tetragonal InZn2Mg2Ca in P4/mmm, No. 123 by ML-r²SCAN -> average sound velocity 2.7 km/s
trigonal LaB2Ga2 in P3m1, No. 156 by ML-r²SCAN -> energy of the lowest-lying plasmon 14 eV